Machine-learning estimates, not calculations

ML-r²SCAN+rVV10 predicts that RuAl(110)/Al-terminated Ti3AlC2(0001) (remark: this method has passed no lab check, and failed one on pairs that react) has a separation work of 4.1 J/m^2.
ML-r²SCAN+rVV10 predicts that tetragonal TiH2(101) grown on CsCl-type NdCd(100) has an ideal work of separation (W_sep) of 1.9 J/m^2.
ML-r²SCAN+rVV10 gives orthorhombic Cu3Sn(001) grown on AlB2-type YbSi2(11-20) an ideal work of separation (W_sep) of 1.4 J/m^2.
ML-r²SCAN+rVV10 predicts that Pnma Ir3Si4(100) on Cmcm SrSn(001) has an ideal work of separation (W_sep) of 1.8 J/m^2.